Estimated by a model fitted to DFT

We ran ML-HSE06 on a single Be atom replacing In and the Al-on-In substitution on neighbouring sites in bixbyite In2O3 and found that its binding energy for E_F pinned at mid-gap is -0.01 eV. We ran ML-HSE06 on a complex of Sb on the Mg site and Y at a Mg site in rock-salt MgO and found that its pair binding energy at total charge -2 is 1.03 eV. When the 1NN complex of the F_i defect with Na occupying one Zr site in HfZrO4 (space group Pc) (an ordered alloy) is calculated with ML-estimated HSE06, the pair binding energy at total charge 0 is 1.71 eV. We ran ML-estimated HSE06 on one O atom in an interstitial position and the Re-on-W substitution on neighbouring sites in 2H-WS2 and found that its binding energy associated with Re_W(+1) + O_i(-2) → Re_W–O_i(-1) is 1.07 eV. We ran ML-predicted HSE06 on S on O's site next to a vacancy of Al in α-Al2O3 and found that its binding energy (positive if they attract) (S_O(+2) + v_Al(-1) → S_O–v_Al(+1)) is 5.64 eV. When the Ba_Ga-Si_Ga complex in alpha-GaN is calculated with ML-HSE06, the binding energy of the +1 complex is 0.54 eV. When the nearest-neighbour configuration of the La_Sn substitutional defect and Ga occupying one Sn site in rutile SnO2 is calculated with surrogate HSE06, the reaction energy gain for Ga_Sn(-1) + La_Sn(0) → Ga_Sn–La_Sn(-1) is 0.7 eV. When N substituting for Si next to a Cu interstitial in diamond cubic Si (space group Fd-3m) is calculated with estimated HSE06, the Fermi-level-dependent binding energy at the valence band's top is 0.12 eV. We ran estimated HSE06 on a nearest-neighbor pair of a Zn_Si substitution and substitutional Sb on the Si sublattice in beta-Si3N4 and found that its complex binding energy with E_F at the conduction band's bottom is -1.52 eV. When a single Al atom replacing Ga immediately neighbouring one C atom in place of a host Ga atom in CuAu-I ordered InGaAs2 (space group P-4m2) (an ordered alloy) is calculated with surrogate HSE06, the binding energy (positive if they attract) (Al_Ga(0) + C_Ga(+1) → Al_Ga–C_Ga(+1)) is 0.01 eV. We ran ML-HSE06 on a Ba atom occupying a Sn site next to a V_Sn vacancy in alpha-SnO (space group P4/nmm) and found that its binding energy with the Fermi level at mid-gap is 0.55 eV. We ran ML-estimated HSE06 on Nb replacing a Ge atom paired with S at a Ge site in diamond-cubic Ge (space group Fd-3m) and found that its stabilization energy of the pair in Nb_Ge(+1) + S_Ge(0) + e⁻ → Nb_Ge–S_Ge(0) is 1.33 eV. When Cl on the C sublattice with substitutional Cl on the C site as its nearest neighbour in 4H-SiC is calculated with estimated HSE06, the binding energy of the neutral pair is 1.17 eV. When As on Ga's site next to interstitial F in ZB GaAs is calculated with estimated HSE06, the binding energy with the Fermi level at the valence band's top is 0.44 eV. We ran surrogate HSE06 on Mg on Si's site next to Se on O's site in α-quartz SiO2 and found that its Fermi-level-dependent binding energy at mid-gap is 1.52 eV. When the nearest-neighbour pair of N at an interstitial site and the N interstitial in monoclinic HfO2 is calculated with ML-estimated HSE06, the binding energy evaluated at the host's own trapped hole's level is -1.76 eV.